ML estimates for real and hypothetical materials:

compound; symmetry; case; theory; remark; result
(101̄1) FeNaO₂ surface; P6₃/mmc; -; ML-r²SCAN+U; -; surface energy 1.08 J/m2
crystalline Mo₃V on an alumina substrate, with 4.5 interfacial O atoms per nm²; -; -; ML-DFT-r2SCAN; "a learned potential made the glass; this method failed a lab check"; effective work function 4.42 eV
Os₂OF₈; C2/m; F vacancy diffusion, ion charge: -1, path: the easiest; ML-HSE06 on a learned potential's paths; -; migration barrier 0.67 eV
LaSiO2N; Pnnm; -; ML-DFT-r2SCAN; -; formation energy -2.81 eV/atom
(110) VMgAgTe₄ surface; Pnma; -; an ML model of the study of adsorption in HSE06 (starting from r²SCAN's structures); -; adsorption energy of OH by HSE06 0.08 eV
MoFe₃O₆; Ia3̄; -; ML-r²SCAN+U; -; shear modulus 74 GPa
ZrMo₂/diamond(001) metal-semiconductor junction; -; -; ML-DFT-r2SCAN; -; interface energy 3.41 J/m²
C7H5NO3S; P21/c; -; ML-DFT-HSE06; -; predicted band gap 3.58 eV